Q: What does ML-r²SCAN give for the (Bi_H + H_Bi) defect complex in BiC3N3H6S6 (P-1) (charge: 0)?
A: The ΔE for site exchange of a nearby atom pair is 1.70 eV.

Q: What does an ML model of a dielectric-dependent hybrid+SOC give for the KTaO3–SrSn0.5Ti0.5O3 heterointerface, coherently strained to (001)-oriented SrSnO3 (remark: this method failed a lab check)?
A: The VBM of KTaO3 relative to SrSn0.5Ti0.5O3 is 0.21 eV.

Task: estimate the ML-r2SCAN+rVV10 with HSE06 band edges result for C2/c Nb2O5(001) on Fm-3m CaSe(100).
Answer: VBM of Nb2O5 relative to CaSe -3.33 eV

Q: What does ML-HSE06+SOC give for the Si0.6875Ge0.1875Sn0.125–Si0.96875Ge0.03125 heterointerface, coherently strained to (001)-oriented Si0.25Ge0.75 (remark: this method failed a lab check)?
A: The CBM of Si0.96875Ge0.03125 relative to Si0.6875Ge0.1875Sn0.125 is -0.40 eV.

Q: What does ML-HSE06 give for ordered Cs1.5K0.5BeH4 (Pnma)?
A: The predicted electronic band gap is 5.40 eV.

Task: estimate the ML-r²SCAN result for CuLiCs2H4 (P1).
Answer: effective mass of electrons 0.77 m_e

Q: What does ML-r2SCAN+rVV10 give for olivine-type CoLiAsO4?
A: The predicted electronic band gap is 1.56 eV.

Q: What does ML-HSE06 give for Er on Al's site in InAl2As3 (Cc) (remark: further charges may be stable; 4f levels left out)?
A: The (+/0) donor level above the valence band is 0.01 eV.

Task: estimate the ML-r2SCAN+rVV10 result for amorphous Ga2O3–In2O3–SnO2 (39.8 mol% Ga2O3, 22.8 mol% In2O3, 37.4 mol% SnO2) (remark: a learned potential made the glass).
Answer: formation energy E_f -1.88 eV atom⁻¹

Task: estimate the ML-HSE06 result for Pd2MgLi (Fm-3m).
Answer: predicted electronic band gap 0.00 eV

Task: estimate the ML-r2SCAN+rVV10 result for amorphous (SiO2)0.537(La2O3)0.25(HfO2)0.212 (remark: a learned potential made the glass).
Answer: mass density (ρ) 5.29 g/cc

Task: estimate the ML model of a dielectric-dependent hybrid+SOC result for the NaTaO3–BaZrO3 heterointerface, coherently strained to (001)-oriented SrTiO3 (remark: this method failed a lab check).
Answer: VBM of NaTaO3 relative to BaZrO3 -0.06 eV

Task: estimate the ML-r²SCAN result for an isolated Se impurity in Mn (Im-3m).
Answer: solution energy relative to the elemental solute 0.11 eV

Task: estimate the ML-HSE06 result for Y7ScO12 (C2/c) (remark: without LO-TO splitting).
Answer: highest phonon wavenumber at q = 0 (without LO–TO splitting) 616 1/cm

Q: What does ML-r2SCAN+U give for a (100) slab of CuMgBaF7 (P21/c)?
A: The surface energy per unit area is 0.55 J m-2.

Task: estimate the ML model of a dielectric-dependent hybrid+SOC result for SrGeO3/CaSnO3 on Ba0.5Sr0.5TiO3(001) (remark: this method failed a lab check).
Answer: VBM of SrGeO3 relative to CaSnO3 0.87 eV

Q: What does ML-r²SCAN give for the a-ZrO2–CuRe interface, with 4.5 interfacial O atoms per nm² (remark: a learned potential made the glass; this method failed a lab check)?
A: The effective work function (EWF) is 4.66 eV.

Task: estimate the ML-HSE06 result for amorphous Ga10Si36S54 (at.%) (remark: a learned potential made the glass).
Answer: predicted band gap excluding tail states 2.81 eV

Q: What does ML-r2SCAN+rVV10 with HSE06 band edges give for the Ti (0001)/BiO2 (11-1) interface (remark: this method failed a lab check)?
A: The Schottky barrier Φ_n is 0.19 eV.

Q: What does ML-HSE06+SOC give for Zn0.8125Cd0.1875Se/In0.125Al0.125Ga0.75As0.8125P0.1875 on Ge(110) (remark: this method failed a lab check)?
A: The CBM of In0.125Al0.125Ga0.75As0.8125P0.1875 relative to Zn0.8125Cd0.1875Se is 0.17 eV.

Q: What does ML-r2SCAN+rVV10 with HSE06 band edges give for I4/mmm Ba2ZnN2(001) on Fm-3m CeO2(110)?
A: The VBM of Ba2ZnN2 relative to CeO2 is 2.21 eV.

Task: estimate the ML-r2SCAN+rVV10 result for amorphous Si52La37B11 oxynitride with 42% N (remark: a learned potential made the glass).
Answer: E 93 GPa

Q: What does ML-r2SCAN with hybrid band edges give for amorphous Ta1O2.14P0.24 on GaN (remark: a learned potential made the glass; this method failed a lab check)?
A: The conduction band offset (CBO, Ta1O2.14P0.24 minus GaN) is 1.34 eV.

Task: estimate the ML-r2SCAN+rVV10 result for Sc5Li3Se8 (R-3m).
Answer: rigidity modulus 43.9 GPa

Task: estimate the ML-r2SCAN+rVV10 result for Re(0001) on B-ended ScB2(0001) (aluminium diboride structure) (remark: this method failed a lab check).
Answer: work of separation 6.01 J m-2

Q: What does ML-r2SCAN+rVV10 with HSE06 band edges give for Pnma IrGe(001) on Pnma Ca2Sn(001) (remark: this method failed a lab check)?
A: The Schottky barrier Φ_n is 0.53 eV.

Q: What does ML-r2SCAN with HSE06 band edges give for F incorporated on the O sublattice (FO) in SnTiO4 (I41md) (remark: further charges may be stable)?
A: The (+/0) donor level above the valence band is 3.16 eV.

Q: What does ML-r2SCAN+rVV10 give for bilayer MnCl2 (remark: this method failed a lab check)?
A: The work of separation is 0.188 J m-2.

Q: What does ML-r²SCAN give for Pd2NiLa (Cmcm)?
A: The Drude plasma energy ħΩ_p is 2.94 eV.

Q: What does ML-r²SCAN give for GaZn5Rh2 (Pbam)?
A: The intrinsic resistivity at 300 K is 16.9 μΩ·cm.

Task: estimate the ML-r2SCAN with HSE06's shift result for amorphous Sn21Ge28Te24Se27 (at.%) (remark: a learned potential made the glass; this method failed a lab check).
Answer: predicted Tauc bandgap E_g 0.61 eV

Q: What does ML-r²SCAN give for AlLiP2O7 (P1) (at 300 K)?
A: The lattice thermal conductivity κ_l in the absence of isotopic disorder is 7.4 W m-1 K-1.